# Properties predicted by machine learning for possibly hypothetical materials (not first-principles results)

We ran ML-r2SCAN on Ba4Ir7Si6 (space group Im-3m, No. 229) and found that its formation energy is -0.50 eV/atom. We ran ML-r2SCAN on Sc4CuAl3 (space group Amm2, No. 38) and found that its formation energy is -0.38 eV/atom.